ML-DFT (r2SCAN) predicts that NaNdBr4 (P2/c) has a rigidity modulus of 8.0 GPa.